crystal	symmetry	functional	surface energy per unit area [J m-2]
(110)-oriented BIr surface	No. 221	ML-DFT-r2SCAN	1.34